LuGaHfO5 (P2/m) | ML-HSE06 | estimated electronic band gap 5.32 eV
amorphous Hf59Sr31La10 oxide | ML-r²SCAN (remark: a learned potential made the glass) | static relative permittivity 16.9
Al$_2$Fe$_6$O$_9$S$_3$ (I4/m, #87) | ML-HSE06 | estimated electronic band gap 1.55 eV
AgMg$_2$Nb$_2$Ru (I$\bar{4}$2d, #122) | ML-HSE06 | estimated electronic band gap 0.00 eV